We used a machine-learned model to estimate what the named method would give for every value below; these are not calculations or measurements. Some random noise has been added.

The ML-DFT-HSE06 number for the complex binding energy for neutral defects (positive = bound) of a vacancy of O next to Si on Sn's site in alpha-SnO (P4/nmm) is about 0.2 eV.
ML-DFT-r2SCAN separation energy per unit area (after relaxation, impurity kept on the side that minimizes the energy) for magnesium fluoride (110) covered first with 1.0e15 oxygen atoms per square centimetre and then with silver(001) (remark: not checked against measurements): 0.62 J m⁻².
For the complex formed by interstitial C and interstitial Cu in tetragonal GeO₂, the binding energy (neutral defects, positive = bound) expected from ML-DFT-HSE06 is 1.57 eV.
System: a $\mathrm{B_{Ge}}$-$\mathrm{Ca_{Si}}$ pair in zinc-blende SiGe (F$\bar{4}$3m, ordered alloy structure); functional: ML-DFT-HSE06; binding energy (positive if they attract) (between neutral defects): 1.1 eV.
Question: For iron(110) on nickel germanide (011) with 1.9 atoms of sulfur per square nanometre between them (remark: this method has passed no lab check, and failed one on pairs that react), what is the relaxed film-substrate work of separation in ML-r2SCAN+rVV10? Answer: about 2.31 J m⁻².
ML-DFT-HSE06 binding energy (positive if they attract) (between neutral defects) for the Mg_B–Sn_B center in cubic boron arsenide: about 1.5 eV.
When substitutional magnesium on the W site paired with a vacancy on the W sublattice at nearest-neighbour distance in ML tungsten disulfide is treated with ML-DFT-HSE06, the defect-pair binding energy (all species neutral, positive for attraction) is 0.37 eV.
Within the ML-DFT-r2SCAN approximation, the relaxed separation work for calcium fluoride (111) coated with copper(001), with an amount of hydrogen equivalent to 0.42 ML at the boundary (remark: not checked against measurements) takes the value 0.3 J m⁻².
In ML-r2SCAN+rVV10, the work of separation associated with the silver(001)/titanium carbide (001) interface with 1.1e15 carbon atoms per square centimetre (remark: this method has passed no lab check, and failed one on pairs that react) is about 1.9 J m⁻².
